| formula | method | remark | energy of formation per atom [eV/atom] |
|---|---|---|---|
| amorphous As20Ga7Te73 | ML-r2SCAN+D3 | a learned potential made the glass | 0.05 |
| non-crystalline S-Si-Ga (25 at.% Si and 5 at.% Ga, balance S) | ML-r2SCAN+D3 | a learned potential made the glass | -0.54 |
| non-crystalline S-Ge-Si (19 at.% Ge and 8 at.% Si, balance S) | ML-r2SCAN+D3 | a learned potential made the glass | -0.29 |
| non-crystalline S-Sb-Si (28 at.% Sb and 23 at.% Si, balance S) | ML-r2SCAN+D3 | a learned potential made the glass | -0.40 |
| non-crystalline S-As-Al (28 at.% As and 13 at.% Al, balance S) | ML-r2SCAN+D3 | a learned potential made the glass | -0.35 |
| non-crystalline SiTiMgON (32.5 at.% Si, 2.6 at.% Ti, 1.5 at.% Mg, 47.6 at.% O and 15.9 at.% N) | ML-DFT (r2SCAN) | a learned potential made the glass | -2.38 |
| non-crystalline Te-Ge-Si-As (20 at.% Ge, 10 at.% Si and 6 at.% As, balance Te) | ML-r2SCAN+D3 | a learned potential made the glass | 0.06 |
| non-crystalline Se-As-Si-Ge (19 at.% As, 12 at.% Si and 8 at.% Ge, balance Se) | ML-r2SCAN+D3 | a learned potential made the glass | -0.19 |
| amorphous Si64Sr31Ti5 oxynitride with 15% N | ML-DFT (r2SCAN) | a learned potential made the glass | -2.77 |
| amorphous Si50Ta25Sc25 oxynitride with 16% N | ML-DFT (r2SCAN) | a learned potential made the glass | -2.76 |
| amorphous Ti71Si23Y6 oxynitride with 35% N | ML-DFT (r2SCAN) | a learned potential made the glass | -2.23 |
| non-crystalline SiYAlTiON (18.8 at.% Si, 9.4 at.% Y, 9 at.% Al, 2 at.% Ti, 44.4 at.% O and 16.4 at.% N) | ML-DFT (r2SCAN) | a learned potential made the glass | -2.65 |